The numbers that follow are not calculations or measurements: all are machine-learned estimates of what the specified method would give. Some random noise has been added.

For Sc on B's site next to interstitial N in BN (F-43m), we find the surrogate HSE pair binding energy for neutral defects (isolated defects minus complex) to be 0.45 eV.
For the Hf-Ru pair (Hf_W–Ru_i) in 2H-WSe2, the surrogate HSE binding energy (neutral pair from neutral constituents, > 0 is attractive) is about 1.4 eV.
We consider a defect pair of a substitutional Mn impurity and a substitutional Ni impurity in C (No. 227), for which the surrogate HSE pair binding energy (neutral pair from neutral constituents, isolated defects minus complex) is about 0.58 eV.
Estimated binding energy (positive if they attract) (between neutral defects) for Au on Ga's site next to Si on Zn's site in InGaZnO4 (P2/m, an ordered alloy) (surrogate HSE): 3.2 eV.
For the nitrogen–tantalum complex (Nᵢ–Taᵢ) in GaP, the E_bind (positive = bound) for neutral defects at the surrogate HSE level of theory is 2.7 eV.
According to surrogate HSE, the association energy (energy cost of separating the pair) for neutral pair from neutral constituents for Ru at an interstitial site next to substitutional H on the O site (Ru(i)–H(O)) in hafnon (hafnium(IV) silicate) equals about 4.1 eV.
In the surrogate HSE description of monolayer MoTe2 with a single vanadium adatom sitting right next to one Sc atom adsorbed on the sheet (remark: all defects neutral), the binding energy is about 2.16 eV.
In this work, the binding energy (positive if they attract) (between neutral defects) for P on As's site next to P on As's site in CuAu-I ordered InGaAs2 (P-4m2, an ordered alloy) at the surrogate HSE level is 0.35 eV.
Here the pair binding energy for a single Au atom replacing W with Br substituting for S as its nearest neighbour in monolayer WS2 (remark: all defects neutral) is given by surrogate HSE as 2.90 eV.
[surrogate HSE] The binding energy (positive if they attract) (between neutral defects) for Sb_Zn–Sc_i in GaInO4Zn (P2/m, alloy in an ordered configuration) is about -0.7 eV.
The surrogate HSE number for the pairing energy (neutral pair from neutral constituents, positive if bound) of the vacancy-Zn pair (V_B–Zn_i) in h-BN (P63/mmc) is 9.5 eV.
If surrogate HSE is used for interstitial Pt complexed with interstitial Au in magnesium oxide (MgO), the resulting complex binding energy (> 0 is attractive) for neutral defects is 4.48 eV.
The surrogate HSE result for the pairing energy (neutral defects, energy released on pairing) of a Sn–Cl defect pair (Sn_Si–Cl_O) in zircon-type ZrSiO4 is 1.7 eV.
Question: For a Sr–W defect pair (Sr(La)–W(i)) in rhombohedral lanthanum aluminate, what is the binding energy (positive if they attract) (between neutral defects) in surrogate HSE? Answer: 4.8 eV.
